# A fitted model's guesses for possibly hypothetical materials

According to ML-r2SCAN, orthorhombic Ti3V2Co3 (Immm) has a logarithmic volume derivative of the magnetic moment of 2.81.
According to ML-r2SCAN+U+rVV10, monoclinic NH4RuCl6 (C2/c) has a logarithmic volume derivative of the magnetic moment of 0.05.
At the ML-r2SCAN+U level, triclinic Sr16Cu7TiO28 (P1) shows a logarithmic volume derivative of the magnetic moment of 0.40.
At the ML-r2SCAN level, Zn3Fe6Ni5Pt2 (F-43m) shows a logarithmic volume derivative of the magnetic moment of 0.51.
At the ML-r2SCAN level, orthorhombic ReIrAg2 (Pmn2_1) shows a logarithmic volume derivative of the magnetic moment of 3.85.
At the ML-r2SCAN level, Sc2MoMn3 (R-3m) shows a logarithmic volume derivative of the magnetic moment of 1.45.
According to ML-r2SCAN, orthorhombic Mo3Ge (Cmcm) has a logarithmic volume derivative of the magnetic moment of 6.64.
At the ML-r2SCAN+rVV10 level, NiRhSe2 (P-4m2) shows a logarithmic volume derivative of the magnetic moment of 2.36.
At the ML-r2SCAN+U level, Cu2PdO4 (I41/a) shows a logarithmic volume derivative of the magnetic moment of 0.32.
At the ML-r2SCAN+U level, cubic Sr2CoSeO6 (Fm-3m) shows a logarithmic volume derivative of the magnetic moment of 0.03.
According to ML-r2SCAN, orthorhombic CrTa5 (Cmmm) has a logarithmic volume derivative of the magnetic moment of 7.97.
According to ML-r2SCAN, tetragonal V2CoOs (P4/mmm) has a logarithmic volume derivative of the magnetic moment of 2.02.
At the ML-r2SCAN level, tetragonal La2Sc4Co3O2 (I4/mmm) shows a logarithmic volume derivative of the magnetic moment of 1.97.
According to ML-r2SCAN+U, monoclinic Y2ZnVO6 (P2_1/c) has a logarithmic volume derivative of the magnetic moment of 0.34.
According to ML-r2SCAN, cubic ScInNi4 (F-43m) has a logarithmic volume derivative of the magnetic moment of 5.17.
At the ML-r2SCAN+U level, cubic PrNi7O12 (Im-3) (remark: 4f moments left out) shows a logarithmic volume derivative of the magnetic moment of 1.70.
According to ML-r2SCAN+U, Rb2Co3V2O8(OH)2 (C2/m) has a logarithmic volume derivative of the magnetic moment of 0.02.
At the ML-r2SCAN level, hexagonal Zr3CoRh2Al3 (P-62m) shows a logarithmic volume derivative of the magnetic moment of 4.58.
At the ML-r2SCAN level, trigonal Ti2V12Fe5Ni4 (P3m1) shows a logarithmic volume derivative of the magnetic moment of 3.20.
According to ML-r2SCAN, orthorhombic Ti6MnGa3Fe2Pt3 (Pmm2) has a logarithmic volume derivative of the magnetic moment of 3.86.
According to ML-r2SCAN, tetragonal Sc2CoCu (P4/mmm) has a logarithmic volume derivative of the magnetic moment of 1.51.
At the ML-r2SCAN level, BaSi2IrO7 (P63mc) shows a logarithmic volume derivative of the magnetic moment of 0.19.
According to ML-r2SCAN, triclinic MgVO4 (P-1) has a logarithmic volume derivative of the magnetic moment of 0.13.
According to ML-r2SCAN+rVV10, orthorhombic Cu2TaTe4 (Ama2) has a logarithmic volume derivative of the magnetic moment of 1.41.